Approximate values from a learned model.

ML-r2SCAN+rVV10 run on F-43m AlAs(110) on I-4 BAsO4(100) (remark: this method failed a lab check) finished: separation work = 0.7 J/m^2
ML-HSE06 on a learned potential's paths run on ordered BeSe0.25S0.75 [P-43m, No. 215], Be diffusing interstitially, ion charge: 2, path: the easiest finished: migration barrier = 0.6 eV
ML-HSE run on (1 0 0) CuSnF4 surface [P-1, No. 2], from the bulk band edges finished: E_vac − E_VBM = 6.8 eV
ML-r2SCAN+rVV10 run on Ti-terminated aluminium diboride-structured TiB2(0001) with an In(101) overlayer (remark: this method failed a lab check) finished: ideal work of separation (W_sep) = 3.3 J/m^2
ML-r²SCAN run on (1 1 0) LiAg2Al surface [Fm-3m, No. 225] finished: WF = 4.2 eV
ML-r²SCAN run on Mo3Ga2Cr4 [C2], (001) surface finished: energy of adsorption of NH3 (r²SCAN meta-GGA) = -1.1 eV
ML-r²SCAN run on Mn3Se4 [P4/nmm, No. 129], neutral point defect V_Mn, at the Mn-rich extreme finished: defect formation enthalpy ΔH_f = 2.3 eV
ML-HSE run on SrB2Se4 [P21/c], interstitial Sr (remark: further charges may be stable) finished: (1+/0) CTL above the VBM = 2.5 eV
ML-r2SCAN with HSE06 band edges run on ZnMo2O7 [P21], Br on O's site, in the growth that favours it most (remark: further charges may be stable) finished: E_form (E_F at midgap) = 0.9 eV
ML-r²SCAN run on AgHfAsSe4 [P4122], (110) surface finished: E_surf = 0.3 J/m^2
ML-r²SCAN run on ordered BeTe0.25S0.75 [Pmn21, No. 31] finished: estimated E_g = 3.4 eV
ML-r²SCAN run on AlIn3Si4Sn2O16 [P2/c] finished: elastic shear modulus = 49 GPa